Neural-network predictions for known or invented materials:

With ML-r²SCAN, we obtain for tetragonal Pd2Cu2Ca (I4/mmm, no. 139) a K of 103 GPa.
With ML-r²SCAN+rVV10, we obtain for monoclinic HfCuCsS3 (P2_1, no. 4) a K of 38 GPa.
Calculations on hexagonal In2Al2Li3S (P-6m2, no. 187) with ML-r²SCAN yield a K of 47 GPa.
With ML-r²SCAN, we obtain for orthorhombic TaMg5N4F2 (Amm2, no. 38) a K of 115 GPa.
Calculations on AgNi2GaF8 (Cmmm) with ML-r²SCAN+U yield a K of 97 GPa.
With ML-r²SCAN, we obtain for SrLa3In12 (P4/mmm) a K of 49 GPa.
Calculations on SrCaSc4 (Imma) with ML-r²SCAN yield a K of 32 GPa.
Calculations on hexagonal Al5Mn (P-62m, no. 189) with ML-r²SCAN yield a K of 85 GPa.
Calculations on tetragonal AgPd2Y (P4/mmm, no. 123) with ML-r²SCAN yield a K of 120 GPa.
With ML-r²SCAN, we obtain for monoclinic Ag2Ba3Ge4 (C2/m, no. 12) a K of 45 GPa.
Calculations on tetragonal NiNa2Ba2O2Se2 (I4/mmm, no. 139) with ML-r²SCAN yield a K of 51 GPa.
Calculations on hexagonal GaY2 (P6_3/mmc, no. 194) with ML-r²SCAN yield a K of 60 GPa.
Calculations on Ti3ZnN2 (P63/mmc) with ML-r²SCAN yield a K of 183 GPa.
Calculations on orthorhombic MnSrOSe (Cmc2_1, no. 36) with ML-r²SCAN yield a K of 56 GPa.
Calculations on hexagonal ScSi2 (P6/mmm, no. 191) with ML-r²SCAN yield a K of 100 GPa.
With ML-r²SCAN, we obtain for orthorhombic AgNi2SmCsSe4 (Pmm2, no. 25) a K of 41 GPa.
With ML-r²SCAN, we obtain for monoclinic Nb6Ti2Zr (C2/m, no. 12) a K of 141 GPa.
Calculations on tetragonal LaCaLiB3 (I4/mcm, no. 140) with ML-r²SCAN yield a K of 43 GPa.
With ML-r²SCAN+rVV10, we obtain for monoclinic AuNi2Sr6 (C2/m, no. 12) a K of 19 GPa.
With ML-r²SCAN, we obtain for trigonal Pt9Ru5NiAlCa (P3m1, no. 156) a K of 224 GPa.
Calculations on Sn3RhN (Pm-3m) with ML-r²SCAN yield a K of 127 GPa.
With ML-r²SCAN, we obtain for rhombohedral Rh9Ir2Co2In2Ba (R3m, no. 160) a K of 167 GPa.
Calculations on tetragonal Sn2InPt4Si (I4/mmm, no. 139) with ML-r²SCAN yield a K of 142 GPa.
With ML-r²SCAN, we obtain for monoclinic GaAlO4 (P2_1/c, no. 14) a K of 220 GPa.
With ML-r²SCAN, we obtain for tetragonal CuPd3Ta4 (P4/mmm, no. 123) a K of 214 GPa.
With ML-r²SCAN, we obtain for tetragonal InIr3Ti2 (P4/mmm, no. 123) a K of 218 GPa.
Calculations on orthorhombic Mg6Pd5Rh (Cmmm, no. 65) with ML-r²SCAN yield a K of 115 GPa.
With ML-r²SCAN, we obtain for orthorhombic NiAuCa (Pnma, no. 62) a K of 80 GPa.
Calculations on MgPa12Cu3Ni2O36 (P-3m1) with ML-r²SCAN+U yield a K of 171 GPa.
With ML-r²SCAN, we obtain for Gd4NiPd2Pt (Pm) a K of 88 GPa.
With ML-r²SCAN+U, we obtain for monoclinic Sc2NiO4 (P2_1/c, no. 14) a K of 180 GPa.
Calculations on Pd2PtSb (P4/mmm) with ML-r²SCAN yield a K of 173 GPa.